Properties predicted by machine learning (not calculations).

We ran ML-r2SCAN on SnCo2Y5 [I4/mcm, no. 140] and found that its formation energy from the elements is -0.3 eV atom⁻¹. We ran ML-r2SCAN on the (010) surface of HfAlB [Fdd2] and found that its E_vac − E_F is 4.1 eV. When a (11-20)-oriented MoY2Ra3O9 surface [P-3m1, no. 164] is calculated with ML-r2SCAN, the IP is 5.3 eV. We ran ML-HSE06 on Mn substituting for Hf in Hf3SiO8 [I-42m, no. 121] (remark: further charges may be stable) and found that its (+/0) CTL above the VBM is 0.7 eV. We ran ML-HSE06 on Se on As's site in As2O5 [P41212] (remark: further charges may be stable) and found that its (+/0) CTL above the VBM is 2.9 eV. We ran ML-r²SCAN+rVV10 with HSE06 band edges on CuAu(101) on SiO2(001) (α-cristobalite structure) and found that its Schottky barrier to the conduction band is 3.7 eV. We ran ML-r²SCAN+rVV10 on Cs3Na4Nd3Cd3S11 [P-4m2] and found that its average electron effective mass is 0.5 m₀. We ran ML-HSE06+SOC on In0.4375Al0.0625Ga0.5P/GaP on ZnTe(001) (remark: this method failed a lab check) and found that its band offset CBM(GaP) − CBM(In0.4375Al0.0625Ga0.5P) is -0.2 eV. When amorphous Ta0.8Hf0.2O2.4 on 4H-SiC is calculated with ML-r²SCAN with hybrid band edges (remark: a learned potential made the glass; this method failed a lab check), the conduction band discontinuity (Ta0.8Hf0.2O2.4 relative to 4H-SiC) is 0.4 eV. When amorphous Se0.54Sb0.46 is calculated with ML-r²SCAN+D3 (remark: a learned potential made the glass), the predicted bandgap without tail states is 1.3 eV. When Y4Sb3Se [R-3m, no. 166] is calculated with ML-r²SCAN+rVV10, the predicted VBM–CBM gap is 0.0 eV. We ran ML-r²SCAN+rVV10 with HSE06 band edges on a film of P4/nmm SnO(001) on P2/c ScNbO4(110) and found that its band offset VBM(SnO) − VBM(ScNbO4) is 3.5 eV. We ran ML-r²SCAN with HSE06's shift on amorphous silicon strontium oxynitride (Si0.9Sr0.1O0.95N0.633) (remark: a learned potential made the glass; this method failed a lab check) and found that its predicted optical band gap (Tauc) is 5.2 eV. When Fm-3m Co2FeSi(111)/Pmn21 Cu2HgSiS4(010) is calculated with ML-r²SCAN+rVV10 with HSE06 band edges (remark: this method failed a lab check), the Schottky barrier to the conduction band is 0.7 eV. When In0.75Ga0.25As0.5625P0.4375/In0.25Al0.75As0.1875Sb0.8125, coherently strained to (001)-oriented InP is calculated with ML-HSE06+SOC (remark: this method failed a lab check), the band offset CBM(In0.25Al0.75As0.1875Sb0.8125) − CBM(In0.75Ga0.25As0.5625P0.4375) is 0.8 eV. We ran ML-r2SCAN on Al2MgNp2O7 [P-421m, no. 113] and found that its shear modulus μ is 53 GPa. We ran ML-r2SCAN on CaSiTe3 [P-1, no. 2] and found that its electronic part of the relative permittivity at the r²SCAN level is 7.1. When Ag3TaLa3O2F13 [R-3m, no. 166] is calculated with ML-r2SCAN (remark: without LO-TO splitting), the highest phonon wavenumber at q = 0 (without LO–TO splitting) is 700 cm^-1. We ran ML-r²SCAN+rVV10 on W14F10MgN6S2 [C2/c, no. 15] and found that its hole effective mass is 4 m₀. When a (01-13)-oriented IrFe5 surface [P-3m1, no. 164] is calculated with ML-PBEsol, the surface energy is 2.9 J/m². We ran ML-r2SCAN on a (3-2-12)-oriented Zr5Si3Hf surface [R3, no. 146] and found that its E_vac − E_F is 3.7 eV. We ran ML-r²SCAN+rVV10 on GaMgBa10As9Se [P-1, no. 2] (remark: without LO-TO splitting) and found that its highest phonon wavenumber at q = 0 (without LO–TO splitting) is 290 cm^-1. We ran ML-DD-RSH-CAM on a S vacancy defect in ScAgBaS3 [Cmcm, no. 63] (remark: further charges may be stable) and found that its (+/0) CTL above the VBM is 1.4 eV. We ran ML-r²SCAN, averaged at 300 K, over all directions on AlPtNaO4 [Imma, no. 74] and found that its average hole effective mass is 2.2 m₀.